A fitted model's guesses for real and hypothetical materials (not calculations)

| compound | symmetry | method | ε2^inter(1 eV) |
|---|---|---|---|
| Ti₅Cd₃O | P6₃/mcm, no. 193 | ML-r2SCAN | 34.6 |
| Ba₂Mg₄LaIn₃ | P4̄m2, no. 115 | ML-r2SCAN | 27.1 |
| BaRh₂In | P6₃/mmc, no. 194 | ML-r2SCAN | 18.7 |
| RbRu₂S₄ | Imm2, no. 44 | ML-r2SCAN | 4.15 |
| Tm₂Al | P6₃/mmc, no. 194 | ML-r2SCAN | 26.6 |
| WNi2 | Pnma | ML-r2SCAN | 37.6 |
| V4SGa | Cmmm | ML-r2SCAN | 36.9 |
| Ta₂Nb₃Ni₃Ir₆Os₂ | P4/mmm, no. 123 | ML-r2SCAN | 38.2 |
| Y₂MgIr | Amm2, no. 38 | ML-r2SCAN | 39.2 |
| SrPd₂CuGa₂ | Cmmm, no. 65 | ML-r2SCAN | 23.1 |
| CrIrSi₂ | P2₁, no. 4 | ML-r2SCAN | 19.0 |
| Ag6Mo | C2/m | ML-r2SCAN | 42.2 |
| Ti₅Al₂Cu₉As₃ | P3m1, no. 156 | ML-r2SCAN | 33.7 |
| Ni₃Co₈Si₅ | Pm3̄m, no. 221 | ML-r2SCAN | 17.9 |
| Y₃MgZn₈ | R3m, no. 160 | ML-r2SCAN | 55.9 |
| CaCoPdSi₂ | I4̄m2, no. 119 | ML-r2SCAN | 31.3 |
| Sc3In4Ag2 | C2/m | ML-r2SCAN | 30.4 |
| ruthenium monoboride (RuB) | Cmcm, no. 63 | ML-r2SCAN | 11.1 |
| Zr3In | P4/mmm | ML-r2SCAN | 44.4 |
| Al₃SiTe₂ | R3m, no. 160 | ML-r²SCAN+rVV10 | 1.21 |
| AgTeSe | Pnma, no. 62 | ML-r2SCAN | 8.1 |
| LuAl₂Sn | Fm3̄m, no. 225 | ML-r2SCAN | 39.7 |
| NiZr2Te4 | Cm | ML-r²SCAN+rVV10 | 21.4 |
| CaMg₂Al₉ | I4₁/amd, no. 141 | ML-r2SCAN | 82 |